Q: What does ML-r²SCAN give for Li2KBO3 (Pmmn, orthorhombic) (at 300 K)?
A: The isotopically pure κ_ph is 2.44 W/(m·K).

Q: What does an ML model of the study of adsorption in HSE06+D4 (starting from r2SCAN's structures) give for TiSc2MnO6(111) surface (P2_1/c, monoclinic)?
A: The CO adsorption energy (HSE06+D4) is -0.66 eV.

Task: estimate the ML-r2SCAN+rVV10 result for Al3Sc(111) deposited on CaO(110) (remark: this method failed a lab check).
Answer: work of interfacial separation per unit area 1.63 J m⁻²

Q: What does ML-HSE06 + SOC give for In0.1875Ga0.8125As0.6875Sb0.3125/In0.5625Al0.4375P on GaAs(110) (remark: this method failed a lab check)?
A: The conduction-band offset (In0.5625Al0.4375P minus In0.1875Ga0.8125As0.6875Sb0.3125) is 0.20 eV.

Task: estimate the ML-r2SCAN+rVV10 result for Pd2GeTe3 (P21).
Answer: shear modulus G 32.0 GPa

Task: estimate the ML model of a dielectric-dependent hybrid + SOC result for Sr0.5Pb0.5HfO3/Ba0.5Pb0.5SnO3 on PbHf0.75Ti0.25O3(001) (remark: this method failed a lab check).
Answer: conduction-band offset (Ba0.5Pb0.5SnO3 minus Sr0.5Pb0.5HfO3) -2.04 eV

Q: What does ML-r²SCAN give for the (11-20) surface of Ca2TiNi16 (R3m)?
A: The surface energy γ is 1.96 J m⁻².

Task: estimate the ML model of the study of adsorption in HSE06+D4 (starting from r2SCAN's structures) result for W2Ti4Si3C3(110) surface (C2/c, monoclinic).
Answer: CO adsorption energy (HSE06+D4) -1.99 eV

Q: What does ML-RPBE give for the (321) surface of Rb3Po4O12 (Im-3m)?
A: The ΔE_OH* (RPBE) is 1.06 eV.

Task: estimate the ML-r²SCAN result for Al8ZnHf2Mg (Imm2, orthorhombic).
Answer: plasma frequency 4.38 eV

Task: estimate the ML-r2SCAN+rVV10 result for ML ZrS2 supported on PdTe2.
Answer: work of separation without relaxation 0.26 J m⁻²

Q: What does ML-r²SCAN give for a-Al-Si-O-N (cation ratio Al:Si = 69:31, N/(N+O) = 0.12) (remark: a learned potential made the glass)?
A: The predicted E_g (with band tails) is 3.65 eV.

Task: estimate the ML-r2SCAN on a learned potential's paths result for nitrogen vacancy diffusion in Sc3GaN4 (Cm, monoclinic) (ion charge: -3, path: the easiest).
Answer: migration energy 1.89 eV

Task: estimate the ML-r2SCAN+U result for SrPd2Si2O7 (I4/mmm) (remark: without LO-TO splitting).
Answer: highest Γ-point phonon frequency 1040 cm^-1

Task: estimate the ML-r2SCANh result for Ga2Zn2S5 (P2_1, monoclinic).
Answer: ε_s 8.1

Task: estimate the ML-HSE result for a-Si-Al-O-N (cation ratio Si:Al = 81:19, N/(N+O) = 0.22) (remark: a learned potential made the glass).
Answer: predicted E_g (with band tails) 4.99 eV

Q: What does ML-r²SCAN give for the TlMg/a-Al2O3 interface (remark: a learned potential made the glass; this method failed a lab check)?
A: The effective workfunction Φ_eff is 3.43 eV.

Task: estimate the ML-r2SCAN with HSE06's shift result for amorphous La68Zr24Al8 oxide (remark: a learned potential made the glass; this method failed a lab check).
Answer: predicted Tauc gap 5.17 eV

Q: What does ML-r2SCAN+U give for NiScK2F6(105) surface (I4/mmm, tetragonal) (from the bulk band edges)?
A: The ionization potential is 4.45 eV.

Task: estimate the ML-r2SCAN+rVV10 result for ML ZrS2 supported on Ni(100).
Answer: work of separation without relaxation 2.08 J m⁻²

Task: estimate the ML-r²SCAN result for Pa2Rb2S5 (Cmce, orthorhombic).
Answer: orientation-averaged linear expansion coefficient α(300 K) 17.0 10⁻⁶/K

Task: estimate the ML-r²SCAN result for the NbS–Si(001) interface.
Answer: interface energy 0.69 J m⁻²

Q: What does ML-r2SCAN+rVV10 give for I4/mmm In(101) on Fm-3m Ba2MgWO6(110), fit 2 (remark: this method failed a lab check)?
A: The interface separation energy is 0.64 J m⁻².

Task: estimate the ML-r2SCAN+rVV10 result for Sn7Sr2Cs14GeP16 (P-1, triclinic).
Answer: formation energy per atom -0.58 eV per atom